Surrogate-model predictions

crystal; functional; remark; work of separation [J/m²]
Pm-3m LaPd3(111) on Pnma Ir2Si(001); estimated r²SCAN+rVV10; -; 3.23
ScSe(100)/LaOBr(001) stack; estimated r²SCAN+rVV10; this method failed a lab check: work of separation; 0.26
TmAu(110)/CaSe(100) stack; estimated r²SCAN+rVV10; this method failed a lab check: work of separation; 0.84
TaC(100)/Mg₂Si(111) stack; estimated r²SCAN+rVV10; this method failed a lab check: work of separation; 1.04
CoSi₂(111) with a Pt₃Sn(111) overlayer; estimated r²SCAN+rVV10; this method has passed no lab check, and failed one on pairs that react; 3.25
GaGeTe(0001)/CaI₂(0001) stack; estimated r²SCAN+rVV10; -; 0.17
Pm-3m Pd3Sn(110) on Pnma SrRuO3(010); estimated r²SCAN+rVV10; -; 2.13
Al(100)/TaAs₂(101̄) stack; estimated r²SCAN+rVV10; -; 1.47